Surrogate-model predictions

P-site C with an adjacent P vacancy, q = 0 in InP (space group F-43m) (zinc-blende) was studied in estimated HSE06, where its migration barrier equals 2.31 eV.
Within ML-predicted HSE06, the K interstitial in the +1 charge state in rutile SnO2 is found to have an energy barrier for diffusion (excluding formation) of 0.41 eV.
Within ML-r2SCAN, Mo atom at an interstitial site carrying total charge 0 in GaSb (zinc-blende) is found to have a migration barrier of 0.95 eV.
The W_Y-V_Y pair in charge state -2 in Y2O3 (space group Ia-3) (bixbyite) was studied in ML-predicted r2SCAN, where its migration barrier equals 3.19 eV.
Within ML-r2SCAN, Fe substituting Mg and migrating via a Mg vacancy in the -3 charge state in MgO (rock-salt) is found to have a kinetic barrier to long-range diffusion of 1.89 eV.
Cd interstitial with charge 0 in HfO2 (monoclinic) was studied in surrogate r2SCAN, where its migration barrier equals 2.2 eV.
Interstitial Zr atoms with charge 0 in Si (space group Fd-3m) (diamond-cubic) was studied in ML-predicted HSE06, where its migration barrier equals 2.21 eV.
Interstitial F atoms, q = +1 in ZnSe (zinc-blende) was studied in ML-predicted r2SCAN, where its hopping barrier for long-range diffusion equals 1.12 eV.